Hg6Cd2ZrTi7O24 [#146] | ML-r2SCANh (remark: without LO-TO splitting) | highest-frequency Γ mode without LO–TO splitting 784 1/cm
FAlTe [C2/m] | ML-r2SCAN+rVV10 (remark: without LO-TO splitting) | highest-frequency Γ mode without LO–TO splitting 631 1/cm
Sc4TaGeTe6 [P2/c] | ML-r2SCAN+rVV10 (remark: without LO-TO splitting) | highest-frequency Γ mode without LO–TO splitting 254 1/cm
Ba2La2MgTi3O12 [#148] | ML-DFT-PBEsol (remark: without LO-TO splitting) | highest-frequency Γ mode without LO–TO splitting 758 1/cm
Be5BO5N [#156] | ML-DFT-r2SCAN (remark: without LO-TO splitting) | highest-frequency Γ mode without LO–TO splitting 1090 1/cm
BaSc(CaO3)2 [#15] | ML-DFT-r2SCAN (remark: without LO-TO splitting) | highest-frequency Γ mode without LO–TO splitting 777 1/cm
Lu3P2Ir9O24 [#148] | ML-DFT-r2SCAN (remark: without LO-TO splitting) | highest-frequency Γ mode without LO–TO splitting 913 1/cm
CuU2S5 [#15] | ML-DFT-r2SCAN (remark: without LO-TO splitting) | highest-frequency Γ mode without LO–TO splitting 344 1/cm